Estimated by a model fitted to DFT

Formula; Symmetry; System; Functional; Remark; Result
diamond cubic Si; #227; Cr-H pair (Cr(i)–H(i)); ML-estimated HSE; shallow levels aren't counted; (+/0) level relative to the valence band maximum 0.24 eV
3C-SiC; #216; Bi-Bi pair (BiC–BiSi); estimated HSE; shallow levels aren't counted; (2+/+) level relative to the valence band maximum 1.52 eV
monoclinic HfO2; #14; C-Sn pair (CHf–SnHf); estimated HSE; shallow levels aren't counted; (4-/6-) level's depth below the conduction band minimum 0.22 eV
α-quartz SiO2; P3221; K on Si's site next to interstitial K; ML-estimated HSE; shallow levels aren't counted; (+/0) level's depth below the conduction band minimum 6.79 eV
β-Ga2O3; -; Cl-Cu pair (Cl(O)–Cu(i)); estimated HSE; -; association energy (neutral defects, positive means attraction) 0.77 eV
θ-Al2O3; #12; diffusion of Al-site K via Al vacancies, charge state -5; ML-HSE; -; migration barrier 2.68 eV
3C-GaP; -; C-In pair (CP–InGa); ML-estimated HSE; -; association energy (neutral defects, positive means attraction) 0.09 eV
2H-WS2; P63/mmc; Fe on W's site next to Ga on W's site; surrogate HSE; shallow levels aren't counted; (2-/3-) level's depth below the conduction band minimum 0.33 eV
cubic Sc2O3; -; Al-Zn pair (AlSc–ZnSc); ML-HSE; shallow levels aren't counted; (0/-) level relative to the valence band maximum 1.17 eV
diamond-cubic Ge; -; Cu-Ge pair (Cu(Ge)–Ge(i)); ML-HSE; -; association energy ((Cu(Ge)–Ge(i))^{+} from Cu(Ge)^{-} + Ge(i)^{2+}, positive means attraction) 2.37 eV
HfZrO4; Pc; Ga on O's site next to Na on Zr's site, an ordered alloy; ML-estimated HSE; -; association energy ((Ga(O)–Na(Zr))^{2+} from Ga(O)^{5+} + Na(Zr)^{3-}, positive means attraction) 3.93 eV
bixbyite In2O3; Ia-3; C on In's site next to Ga on O's site; ML-predicted HSE; shallow levels aren't counted; (6+/4+) level relative to the valence band maximum 0.94 eV